However they are worded, all statements below give machine-learned estimates of the named method's results, not calculations or measurements. Some random noise has been added.

For the S_{Si}–Ni_{i} center in Si-I, we find the surrogate DFT-HSE06 E_bind for neutral defects (> 0 is attractive) to be 1.22 eV.
[surrogate DFT-r2SCAN] The relaxed work of adhesion for tungsten (110) bonded to β-YF3-structured yttrium fluoride (001) with 11.5 atoms of N per square nanometre in between (remark: not checked against measurements) is 0.81 J/m².
The surrogate DFT-r2SCAN data give the bulk-to-interface segregation energy for iron germanide (FeSi type) on germanium (110) with an extra Na atom between lattice sites at the interface (remark: an idealized interface) as -1.2 eV.
Q: What is the surrogate r2SCAN+rVV10 relaxed work of separation (impurity left on the energetically preferred surface) for the gallium (010)/FeB-structured titanium monosilicide (001) boundary decorated with 2.5 atoms of F per square nanometre (remark: this method has passed no lab check, and failed one on pairs that react)? A: 1.36 J/m².
The surrogate DFT-r2SCAN number for the segregation energy (dopant energy at the best interface site minus that inside the semiconductor) of an interface between Ga0.7La0.3O1.5 and silicon (100) containing the In-on-Si substitution (remark: an idealized interface; a learned potential made the glass) is -0.4 eV.
The short answer is that the surrogate DFT-r2SCAN best-site segregation energy (interface minus semiconductor interior) for substitutional Te sitting between the HfMo2 film and the silicon (100) surface (remark: an idealized interface) is -2.9 eV.
Evaluating the E$_{bind}$ (> 0 is attractive) for neutral pair from neutral constituents for the complex formed by a La dopant on a Zn site and a Br dopant on an O site (LaZn–BrO) in wurtzite zinc(II) oxide with surrogate DFT-HSE06 gives -0.12 eV.
Result for an interstitial Au atom at the interface that silicon (100) forms with Ta0.7La0.3O2.2 (remark: an idealized interface; a learned potential made the glass), surrogate DFT-r2SCAN level, minimum segregation energy (interface minus semiconductor interior, at the most favourable site): -0.76 eV.
The surrogate DFT-HSE06 value of the pair binding energy (neutral defects, energy cost of separating the pair) for a Ta_i-Cu_Si pair in diamond cubic silicon is about 2.0 eV.
